Formula, Space group, System, Theory, Result
Ca3Zn2Cd2O7, P21, -, ML-r²SCAN, minimum lattice thermal conductivity κ_min 1.0 W/(m·K)
PdCo2Te2, Ibam, -, ML-r²SCAN, "abs. cross section per particle volume (small sphere in water, 700–1350 nm) 4.3 μm²/μm³"
FeScOAl, F-43m, -, ML-r²SCAN, imaginary part of the dielectric constant due to interband transitions at 3 eV 11
HoAl4Zn4Co4, Cm, -, ML-r²SCAN, elastic constant C12 68 GPa
NaCd2ScTe4, Pnma, -, ML-r2SCAN+rVV10 shifted to the HSE06 gap, birefringence at a wavelength of 589 nm 0.20
SrPdRhAl2, I-4m2, -, ML-r²SCAN, imaginary part of the dielectric constant due to interband transitions at 0.5 eV 54
KCuFe2Cl8, P-3, -, ML-r2SCAN+U+rVV10, magnetic moment per atom 0.00 Bohr magnetons per atom
CaCo2B2, Fddd, -, ML-r²SCAN, volume per atom 11 Å³ per atom
Li2Si3Ni12Ge3N, R3m, -, ML-r²SCAN, electrical resistivity times electron MFP 19 ×10⁻¹⁶ Ω m²
MgMnCu4In2, P4/mmm, -, ML-r²SCAN, reflectance at 650 nm 56 %
SrRh6Sb4, P-6m2, -, ML-r²SCAN, imaginary part of the dielectric constant due to interband transitions at 0.75 eV 29
Sr5SiBi4, I4/m, -, ML-r2SCAN+rVV10, absorptive part ε2 of the interband dielectric function averaged from 800 to 2500 nm 8
Ca3Zn2Rh4, C2/m, -, ML-r²SCAN, plasma frequency along the direction where it is lowest 2.1 eV
Li2ZnGeS4, Pmn21, -, "ML-r2SCAN, of the electrons alone, at long wavelengths", RI 2.1
In0.125Al0.625Ga0.25N/Al0.125Ga0.875N on Al0.3125Ga0.6875N(0001), -, -, ML-HSE06 + SOC, estimated energy gap of the second layer 3.5 eV
LaCuClS, P21/c, at 300 K, ML-r²SCAN, cutoff frequency for 90% of the phonon heat transport 100 cm⁻¹
Zr2Mn12CrGa, Amm2, -, ML-r²SCAN, reflectance at 550 nm 52 %
Y2V12P7, P-6, -, ML-r²SCAN, slope of ln(magnetic moment) vs. ln(volume) 8.0
Rb2NaTiBr6, Immm, -, ML-r2SCAN+U shifted to the HSE06 gap, Abbe no. 18
Sr2YAg5Se6, C2/m, -, ML-r²SCAN, phonon free energy Fph(600 K) -231 meV/atom
Ca2InAlS5, Cmc21, -, ML-r2SCAN + SOC, r2SCAN-calculated gap including spin-orbit effects 2.6 eV
ordered NiGa0.5Al0.5, P4/mmm, -, ML-r²SCAN, "abs. cross section per particle volume (small sphere in water, 700–1350 nm) 11 μm²/μm³"
Na3Al2H9, P63/mmc, -, ML-r2SCAN + SOC, spin splitting of the conduction band 0 meV
Ce3SiGe3, Imm2, -, ML-r²SCAN, opaque-surface solar absorptance α_sol 50 %
La2Fe3AuSb4, P-4m2, -, ML-r²SCAN, reflectance at 450 nm 44 %
Dy3FeSi3, C2/m, -, ML-r²SCAN, RMS Fermi velocity 1.8 ×10⁵ m/s
K3Zr2I7, Amm2, -, ML-r2SCAN+rVV10, cohesive energy of the solid 3.4 eV atom⁻¹
Y3Rh, Pnma, -, ML-r²SCAN, "abs. cross section per particle volume (small sphere in water, 700–1350 nm) 6.2 μm²/μm³"
UOF4, R3m, -, ML-r²SCAN, RI 1.60
Re(0001) deposited on Zr-ended ZrB2(0001) (aluminium diboride type), -, -, ML-r2SCAN+rVV10, separation between the metal and substrate slabs 2.5 Å
Nb2Ta2GeSi, P4mm, -, ML-r²SCAN, imaginary part of the dielectric constant due to interband transitions at 5 eV 11
GaSb2O6, P321, -, ML-r²SCAN, imaginary part of the dielectric constant due to interband transitions at 1 eV 0.51